crystal & space group & functional & predicted band gap [eV] \\
\hline
Zn2InSe4 & I-4 & ML-hybrid DFT (HSE06) & 0.00 \\
RuCa3F8 & P63mc & ML-DD-r2SCANH with spin-orbit coupling & 6.02 \\
SnZn5Ca6 & Immm & ML-hybrid DFT (HSE06) & 0.00 \\
Al2ZnSiP4 & I-42m & an ML model of an optimally tuned hybrid with spin-orbit coupling & 2.36 \\
Si3F10 & P1 & ML-hybrid DFT (HSE06) & 6.38 \\
Ag2BeSiSe3O & Cm & ML-GW (G0W0 from r2SCAN) & 2.12 \\
AcBeKF6 & P21/m & ML-hybrid DFT (HSE06) & 9.48 \\
OsRe2N & P63mc & ML-hybrid DFT (HSE06) & 0.00 \\